According to ML-r2SCAN, an Os3Sr/a-Al2O3 stack (remark: a learned potential made the glass) has an unrelaxed work of adhesion of 1.8 J m-2.
At the ML-r2SCAN level, a BaTi/a-Al2O3 stack (remark: a learned potential made the glass) shows an unrelaxed work of adhesion of 2.4 J m-2.
At the ML-r2SCAN level, a Ca3Zn/a-ZrO2 stack (remark: a learned potential made the glass) shows an unrelaxed work of adhesion of 3.3 J m-2.
According to ML-r2SCAN, a GaW/a-HfSiO4 stack, with 4.5 interfacial O atoms per nm² (remark: a learned potential made the glass) has an unrelaxed work of adhesion of 1.3 J m-2.
At the ML-r2SCAN level, V3Ti on amorphous ZrO2 (remark: a learned potential made the glass) shows an unrelaxed work of adhesion of 4.2 J m-2.
At the ML-r2SCAN level, a Ru3Pd/a-HfO2 stack, with 4.5 interfacial O atoms per nm² (remark: a learned potential made the glass) shows an unrelaxed work of adhesion of 2.2 J m-2.
According to ML-r2SCAN, a CrTa/a-HfSiO4 stack (remark: a learned potential made the glass) has an unrelaxed work of adhesion of 2.1 J m-2.
At the ML-r2SCAN level, an Au3W/a-Al2O3 stack (remark: a learned potential made the glass) shows an unrelaxed work of adhesion of 0.7 J m-2.